Estimated by a model fitted to DFT

crystal  method  remark  W_sep [J/m2]
P63/mcm Zr5Si3(10-10) on Pm-3m ScAl3(110)  estimated r2SCAN+rVV10  -  3.3
film of LaCu2(0001) on Ti2O(0001)  estimated r2SCAN+rVV10  -  3.6
Pm-3m TbMg(100) on Im-3m W(110)  estimated r2SCAN+rVV10  -  3.4
film of ZrB12(111) on VRh3(100)  estimated r2SCAN+rVV10  -  5.8
Pnma Ni2Ge(001) on Fd-3m YNi2(100)  estimated r2SCAN+rVV10  -  3.7
film of Ru5Si3(110) on LaCuO3(11-20)  estimated r2SCAN+rVV10  -  3.1
film of Y2BiO2(103) on hexagonal MoTe2(0001)  estimated r2SCAN+rVV10  this method failed a lab check: work of separation  0.5
Cd(0001) on Sr2TiO4(001) (K2NiF4 structure)  estimated r2SCAN+rVV10  this method failed a lab check: a work of adhesion's change between two substrates  0.6